{"formula": "Li2Ge4S9", "sg": "Imm2", "xc": "ML-DFT (r2SCAN)", "high-frequency dielectric constant": 5.00}
{"formula": "amorphous Ge23.9Al9.6Mg2.1O64.3", "xc": "ML-r2SCAN+rVV10", "remark": "a learned potential made the glass", "formation energy [eV per atom]": -2.13}
{"formula": "Ca3CuGa2", "sg": "Pnma", "xc": "ML-DFT (r2SCAN)", "formation energy per atom [eV per atom]": -0.36}
{"formula": "amorphous Ga9.1Sn8.1Si8.5W6.8O67.4", "xc": "ML-r2SCAN+rVV10", "remark": "a learned potential made the glass", "mass density [g/cm3]": 4.84}
{"formula": "Dy3YMg2Zn6", "sg": "I4/mmm", "case": "(001) surface", "xc": "ML-DFT (r2SCAN)", "work function [eV]": 3.63}
{"formula": "(100) K4PbO3 surface", "sg": "P21", "case": "from the bulk band edges", "xc": "ML-hybrid DFT (HSE06)", "valence band maximum below the vacuum level [eV]": 3.04}
{"formula": "amorphous Sn18.3Zr15O66.7", "xc": "ML-DFT (r2SCAN)", "remark": "a learned potential made the glass", "εs": 17.6}
{"formula": "Mg2Mo3O8", "sg": "P63mc", "case": "interstitial H", "xc": "ML-r2SCAN with HSE06 band edges", "remark": "further charges may be stable", "E(0/-) - E_VBM [eV]": 2.71}